Estimates, from a fitted model

Columns: ML-estimated elastic constant C12 [GPa]; ML-estimated Debye temperature θ_D [kelvin]; ML-estimated bulk modulus B [GPa]
Mn4OsSiB2 117 500 197
Al3P3Mn2O16 37.0 490 52
ZrTi2S6 30.2 310 42.5
Si0.25C0.75 110 1200 227
Ca3Cs7F13 15.9 230 31.5
Mn4SnF12 51 370 70
Zn0.74Fe0.18Mg0.08Al1.3Ga0.7O4 158 660 203
Fe0.85Ni0.15 132 430 146
Sr0.95Eu0.05 10.8 140 12.2
CsRbCl2 7.9 160 17.1
K6Rb2Pt3WCl24 10.7 150 14.1
Ca4Zn5F18 61 330 71
CrHgICl3 13.7 140 18.2
Bi2Zr0.02Ti1.98O7 73 370 114
H5As 3.10 210 5.0
Mg5As3O12F 65 560 104
Im-3m Ta0.2P0.8 68 410 110
Co1.2Pt0.8 140 330 220
CrOsNi 191 470 267
Fe3Au 110 270 129
Mn3Si2H3Cl11 13.7 190 13.7
MnAlRh2 154 360 190
YTlTe2 17.6 170 32.6
RuSi2 116 600 199
Ba2TiIrO6 123 380 168
Pm-3m CsSbO3 53 360 86
NaFe1.49V0.51PO12S2 34.1 460 54
F-43m LaCl 28.8 220 53
PbMg0.1Nb0.9O3 72 320 96
Al0.96Pt3.04 196 290 252
Si3As4 31.9 320 52
Pm-3m Al3.72Pt0.28 54 440 88